Surrogate-model predictions

Task: estimate the ML-estimated HSE06 result for S replacing a C atom paired with S substituting for C in zinc-blende SiC.
Answer: complex binding energy for total charge +3 -1.3 eV

Task: estimate the ML-HSE06 result for the Na_i defect and Cu at an interstitial site side by side in α-quartz SiO2.
Answer: complex binding energy, Cu_i(+1) + Na_i(+1) → Cu_i–Na_i(+2) -0.97 eV

Task: estimate the surrogate r2SCAN result for Si_i in the -2 charge state in ZrO2 (tetragonal).
Answer: activation energy for migration 1.21 eV